Estimated by a model fitted to DFT

Ba₂TiO₄(001) [P2₁/c] covered by MoB₂(101̄4) [R3̄m] was studied in ML-r2SCAN+rVV10 (remark: this method failed a lab check: work of separation), where its work of separation equals 1.41 J/m².